Rough figures, taken from calculations and perturbed at random

Q: What does approximate DFT-HSE06 give for La on Zr's site next to N on O's site in ZrSiO4 in I41/amd?
A: The (0/-1) charge transition level above the VBM is 2.06 eV.

Q: What does approximate DFT-HSE06 give for a defect pair of an Y atom occupying a Hf lattice site and a C atom occupying an O lattice site in hafnium zirconate in Pc, monoclinic (compositionally ordered alloy)?
A: The (-2/-3) charge transition level above the VBM is 3.53 eV.

Task: estimate the approximate DFT-HSE06 result for a defect pair of a Ga atom occupying a Ge lattice site and a Ga atom occupying a Ge lattice site in rutile germanium(IV) oxide in P4$_{2}$/mnm, tetragonal.
Answer: (-1/-2) charge transition level above the VBM 0.83 eV

Task: estimate the approximate DFT-HSE06 result for a defect pair of F at an interstitial site and a Cl atom occupying an O lattice site in monoclinic zirconium(IV) oxide.
Answer: (0/-1) charge transition level above the VBM 4.83 eV

Task: estimate the approximate DFT-HSE06 result for a defect pair of a Zn vacancy and an Al atom occupying a Zn lattice site in cubic zinc telluride.
Answer: (0/-1) charge transition level above the VBM -0.07 eV

Q: What does approximate DFT-HSE06 give for a defect pair of a F atom occupying an O lattice site and a C atom occupying an O lattice site in monoclinic gallium sesquioxide (remark: the host may rearrange around C_O–F_O(+3))?
A: The (+3/+1) charge transition level above the VBM is 1.77 eV.

Q: What does approximate DFT-HSE06 give for a defect pair of a C atom occupying a N lattice site and an As atom occupying a N lattice site in wurtzite gallium mononitride?
A: The (0/-1) charge transition level above the VBM is 1.5 eV.

Task: estimate the approximate DFT-HSE06 result for Mg on In's site next to Mg on In's site in bixbyite In2O3 in Ia-3 (remark: the host may rearrange around Mg_In–Mg_In(+1)).
Answer: (+1/0) charge transition level above the VBM 0.44 eV

Q: What does approximate DFT-HSE06 give for Be on Si's site next to Ge on Si's site in 4H-SiC in P63mc (remark: Be_Si–Ge_Si(+1) may not be converged; at or just beyond a band edge in HSE06)?
A: The (+1/0) charge transition level above the VBM is -0.19 eV.

Q: What does approximate DFT-HSE06 give for a defect pair of H at an interstitial site and a Te atom occupying an As lattice site in CuAu-I ordered As$_{2}$GaIn in P$\bar{4}$m2, tetragonal (compositionally ordered alloy) (remark: the host may rearrange around Te_As–H_i(0))?
A: The (+2/0) charge transition level above the VBM is 0.35 eV.

Task: estimate the approximate DFT-HSE06 result for As on Si's site next to interstitial F in alpha-quartz SiO2 in P3221 (remark: the host may rearrange around As_Si–F_i(-2)).
Answer: (0/-2) charge transition level above the VBM 5.93 eV

Q: What does approximate DFT-HSE06 give for C on B's site next to O on N's site in h-BN in P63/mmc?
A: The (+1/0) charge transition level above the VBM is 2.35 eV.